{"formula": "Sr2RuAg2", "sg": "I4/mmm", "xc": "ML-DFT-r2SCAN", "44 component of the elastic stiffness tensor in Voigt notation [GPa]": 20.6}
{"formula": "HfN3V8", "sg": "R3", "xc": "ML-DFT-r2SCAN", "volume scaling exponent of the magnetic moment": 8.68}
{"formula": "TbYScGaO6", "sg": "Pnma", "case": "interstitial O, in the growth that favours it most", "xc": "ML-r2SCAN with HSE06 band edges", "remark": "further charges may be stable", "defect formation energy ΔH_D,q (q = +1, E_F = E_V) [eV]": 2.13}
{"formula": "bcc Na(110) on top of rock-salt LiF(100)", "xc": "ML-r2SCAN+rVV10", "shortest interatomic distance across the interface [Å]": 2.66}
{"formula": "SrCa2Ni3O6", "sg": "P321", "xc": "ML-r2SCAN+U+rVV10 shifted to the HSE06 gap", "absorption coefficient at 589 nm from direct transitions [per μm]": 0.0}
{"formula": "Cu2Ag4YIn", "sg": "R-3m, rhombohedral", "xc": "ML-DFT-r2SCAN", "abs. cross section per particle volume (small sphere in water, 700–1350 nm) [μm²/μm³]": 3.13}
{"formula": "Ac25Sb5Se12O8", "sg": "Fm-3m, cubic", "xc": "ML-r2SCAN+rVV10", "interconnect figure of merit ρλ [×10⁻¹⁶ Ω m²]": 38.2}
{"formula": "MnCr2GaRe", "sg": "I-4m2, tetragonal", "xc": "ML-DFT-r2SCAN", "DOS at the Fermi level (SOC included) [per eV per atom]": 0.461}
{"formula": "zirconium triiodide (ZrI3)", "sg": "P6_3/mcm, hexagonal", "xc": "ML-r2SCAN+rVV10", "minimum plasma frequency [eV]": 0.52}
{"formula": "VRu2Ni2", "sg": "Cmcm", "xc": "ML-DFT-r2SCAN", "magnitude of the spin polarisation P at the Fermi energy [%]": 3.0}
{"formula": "YZnPS", "sg": "R-3m, rhombohedral", "xc": "ML-r2SCAN+rVV10 shifted to the HSE06 gap", "refractive index at 589 nm for light polarized along c": 3.08}
{"formula": "Ra2SrV2O8", "sg": "R-3m, rhombohedral", "xc": "ML-r2SCAN shifted to the HSE06 gap", "predicted E_onset − E_g [eV]": 0.121}